A machine-learned model estimated all of the following values to approximate the stated functional; they are not calculations or measurements. Some random noise has been added.

The estimated hybrid DFT (HSE06) value of the binding energy (neutral pair from neutral constituents, positive = bound) for interstitial C next to interstitial Ru in diamond cubic Si (Fd-3m) is 1.38 eV.
This section concerns the As_Ti–Feᵢ pair in anatase TiO₂ (I4₁/amd, #141), whose binding energy (positive if they attract) (between neutral defects) in estimated hybrid DFT (HSE06) is 0.5 eV.
The table lists the estimated hybrid DFT (HSE06) binding energy (energy cost of separating the pair) for neutral pair from neutral constituents for interstitial Hf next to interstitial Zn in diamond-cubic Ge (Fd-3m) as 1.46 eV.
Going by estimated hybrid DFT (HSE06), the pairing energy for neutral pair from neutral constituents (> 0 is attractive) for the Si–Na complex (Si_N–Na_i) in wurtzite aluminum nitride (P63mc) should be 3.2 eV.
For Ir(111) on ruthenium diboride-structured RuB$_2$(110) with Zr at 4.6 atoms per nm² between them (remark: this method has passed no lab check, and failed one on pairs that react), the work of separation after relaxation at the estimated r2SCAN+rVV10 level of theory is 3.62 J/m2.
The estimated DFT (r2SCAN) result for the segregation energy per dopant atom of As on a host lattice site sitting between the Au (fcc) film and the SiGe(001) surface (remark: an idealized interface) is about -0.7 eV.
For the (H_O + Moᵢ) complex in B4 ZnO, we find the estimated hybrid DFT (HSE06) pair binding energy for neutral pair from neutral constituents (positive means attraction) to be 2.0 eV.
